Surrogate-model predictions

Within ML-HSE, Sn migration by the interstitial mechanism in Y3Al5O12 (Ia-3d) (garnet, charge +2) is found to have a migration barrier of 1.14 eV. Diffusion of interstitial Ta in hexagonal La<sub>2</sub>O<sub>3</sub> (charge state +3) was studied in ML-estimated HSE, where its migration barrier equals 1.78 eV. Within ML-r²SCAN, diffusion of interstitial Br in AlAs (charge state +1) is found to have a migration barrier of 1.3 eV. Vacancy-mediated F diffusion on the O sublattice in bixbyite Sc<sub>2</sub>O<sub>3</sub> (charge state +1) was studied in ML-predicted HSE, where its migration barrier equals 2.8 eV. Vacancy-mediated S diffusion on the O sublattice in tetragonal ZrO<sub>2</sub> (charge state +2) was studied in surrogate HSE, where its migration barrier equals 1.55 eV. Within estimated r²SCAN, vacancy-mediated Ta diffusion on the Al sublattice in AlN (charge state -2) is found to have a migration barrier of 2.74 eV. Ta migration by the interstitial mechanism in Cu2O (Pn-3m) (cuprite, charge +5) was studied in ML-estimated HSE, where its migration barrier equals 1.37 eV. Diffusion of interstitial Ru in bulk 2H-MoS<sub>2</sub> (charge state 0) was studied in ML-estimated r²SCAN, where its migration barrier equals 1.25 eV.